compound & space group & functional & remark & estimated bandgap energy [eV] \\
\hline
Ba$_{4}$Hf$_{3}$Sn$_{4}$Se$_{17}$ & #10 & ML-DFT-HSE06 & - & 0.55 \\
Y$_{3}$BiO$_{6}$ & #148 & ML-DD-RSH-CAM with spin-orbit coupling & - & 4.43 \\
BaZn$_{7}$O$_{8}$ & #8 & ML-DFT-HSE06 & - & 2.66 \\
Ca4Nd2GdHf2O13 & P21/c & ML-DFT-HSE06 & 4f levels left out & 0.14 \\
K$_{2}$Y$_{2}$TeS$_{6}$ & #12 & ML-DFT-HSE06 & - & 3.04 \\
LaPd$_{2}$Au$_{3}$ & #44 & ML-DFT-HSE06 & - & 0.00 \\
Rb$_{2}$LiVAg$_{4}$O$_{6}$ & #4 & ML-DD-RSH-CAM with spin-orbit coupling & - & 3.89 \\
Li$_{5}$YBr$_{4}$Cl$_{4}$ & #65 & ML-DFT-HSE06 & - & 5.42 \\
ZnZrF6 & R-3 & ML-DFT-HSE06 & - & 8.38 \\
Ca$_{3}$Pb$_{2}$Mn$_{2}$Mo$_{3}$O$_{20}$ & #15 & ML-DFT-HSE06 & - & 3.08 \\
ScMnN & #31 & ML-DFT-HSE06 & - & 0.00 \\
LiCo$_{2}$O$_{4}$ & #15 & ML-DFT-HSE06 & - & 2.55 \\
GdSc$_{2}$In$_{2}$RhO$_{9}$ & #1 & ML-GW (G0W0@r2SCAN) & - & 3.45 \\
Hg$_{3}$MgTa$_{2}$O$_{9}$ & #164 & ML-DFT-HSE06 & - & 2.56 \\
ZnInAsS & #24 & ML-DFT-HSE06 & - & 1.22 \\
Cl$_2$Cs$_2$H$_2$I$_{12}$NbPd & C2 & ML-DFT-HSE06 & - & 0.90 \\